Surrogate-model predictions (not simulated directly)

When a β-Al0.75In0.5Ga0.75O3/β-Ga0.75Al1.25O3 heterostructure, strained to β-Al0.5Ga1.5O3 (010) is calculated with an ML model of a dielectric-dependent hybrid+SOC (remark: this method failed a lab check), the E_v(β-Al0.75In0.5Ga0.75O3) - E_v(β-Al1.25Ga0.75O3) is 0.16 eV.
When a neutral missing vanadium atom (Va_V) in NbV2As3 [Pmc21, No. 26] (V-rich) is calculated with ML-r2SCAN, the formation energy E_f is 2.14 eV.
When Ag2Mn(BiO3)2 [P-421m] is calculated with ML-r²SCAN+U, the estimated energy band gap is 0.91 eV.
When a Pb0.5Ba0.5TiO3/SrSn0.5Hf0.5O3 heterostructure, strained to Ba0.5Pb0.5TiO3 (001) is calculated with an ML model of a dielectric-dependent hybrid+SOC (remark: this method failed a lab check), the E_c(SrHf0.5Sn0.5O3) - E_c(Ba0.5Pb0.5TiO3) is 2.85 eV.
We ran ML-r2SCAN on the (10-10) surface of Sn3Te3S [P63/m, No. 176] and found that its surface energy σ is 0.14 J/m².
We ran ML-r²SCAN+rVV10 on PbCd2F6 [Pmmm, No. 47] and found that its E_form is -2.53 eV per atom.
When Hg2NpO4 [C2/m, No. 12] is calculated with ML-HSE06, the high-frequency dielectric constant is 5.12.
When the (105) surface of La2Lu5Pd4 [I4/mmm, No. 139] is calculated with ML-r2SCAN, the E_vac − E_F is 3.15 eV.
We ran ML-r2SCAN on largely disordered CdTc on amorphous HfO2 (remark: a learned potential made the glass) and found that its unrelaxed W_sep is 1.16 J/m².
When the (111) surface of LiMn26InGe7 [P42/mmc, No. 131] is calculated with ML-r2SCAN, the surface energy σ is 1.41 J/m².
When the (110) surface of ScZr2Rh [Immm, No. 71] is calculated with ML-r2SCAN, the E_vac − E_F is 3.55 eV.
We ran ML-HSE06 on the (111) surface of Y2PtSe4 [Pbam, No. 55] (from the bulk band edges) and found that its valence band maximum below the vacuum level is 5.36 eV.
We ran ML-r²SCAN+U on Mn2O2(TeO3) [P-1, No. 2] and found that its effective hole mass is 6.1 mₑ.
We ran ML-r²SCAN+rVV10 with HSE06 band edges on the Ca-ended orthorhombic perovskite-structured CaZrO3(010)/Ca(001) interface and found that its electron Schottky barrier is 0.71 eV.
When CaMnScO4 [P1, No. 1] is calculated with ML-r²SCAN+U, the estimated energy band gap is 1.25 eV.
When amorphous yttrium silicon tantalum oxide (Si/(Y+Si+Ta) = 0.28, Ta/(Y+Si+Ta) = 0.18) is calculated with ML-r²SCAN+rVV10 (remark: a learned potential made the glass), the Young's modulus is 100 GPa.
We ran ML-r2SCAN on Sc4Si4Hg6Ru11Rh3 [I41md, No. 109] and found that its plasma energy is 2.68 eV.
When Ba3In2As4 [C2/c] is calculated with ML-r²SCAN+rVV10, the estimated energy band gap is 1.15 eV.
We ran ML-r2SCAN on the (101) surface of Ga24SnGe5O48 [P2/m] and found that its valence band maximum below the vacuum level is 8.15 eV.
We ran ML-HSE06 on Na2NiCoF7 [P21, No. 4] and found that its high-frequency dielectric constant is 2.33.
When a-Se-In-Ge (35 at.% In and 22 at.% Ge, balance Se) is calculated with ML-r²SCAN with HSE06's shift (remark: a learned potential made the glass; this method failed a lab check), the estimated optical band gap (Tauc) is 0.50 eV.
When the (10-2) surface of Sr2FeF7 [P21/c, No. 14] is calculated with ML-r2SCAN, the surface energy σ is 0.49 J/m².
When LiCu7Ga8O16 [C2/m, No. 12] is calculated with ML-r2SCAN, the effective hole mass is 3.3 mₑ.
We ran an ML model of a dielectric-dependent hybrid+SOC on a β-Ga0.75Al1.25O3/β-In0.5Al0.5GaO3 heterostructure, strained to β-Al0.25Ga1.75O3 (010) (remark: this method failed a lab check) and found that its E_c(β-Al0.5In0.5GaO3) - E_c(β-Al1.25Ga0.75O3) is -1.47 eV.
When amorphous lanthanum silicon titanium oxide (Si/(La+Si+Ti) = 0.44, Ti/(La+Si+Ti) = 0.11) is calculated with an ML model of a learned potential, the specific mass is 4.48 g cm⁻³.
When amorphous Ta49Al34Hf17 oxide is calculated with ML-r²SCAN+rVV10 (remark: a learned potential made the glass), the Young's modulus is 113 GPa.
We ran ML-HSE06 on RbLiPbCl6 [P312, No. 149] and found that its estimated energy band gap is 2.96 eV.
When CuAs2(PO4)3 [P-1, No. 2] is calculated with ML-HSE06, the estimated energy band gap is 2.91 eV.
When C15H10O6Zn [P2/c, No. 13] is calculated with ML-r2SCAN (remark: without LO-TO splitting), the top zone-centre optical mode is 3401 cm⁻¹.
We ran ML-HSE06 on Sc16Cu3Te2S6 [Im-3m, No. 229] and found that its estimated energy band gap is 0.00 eV.
We ran ML-r²SCAN+rVV10 on CrCoTe8Rh2 [P2/m, No. 10] and found that its incompressibility is 69 GPa.
We ran an ML model of the study of adsorption in HSE06+D4 (starting from r²SCAN's structures) on the (01-12) surface of Pd3CoSe8 [R-3m] and found that its adsorption energy of chlorine from HSE06 with the D4 dispersion correction is -0.09 eV.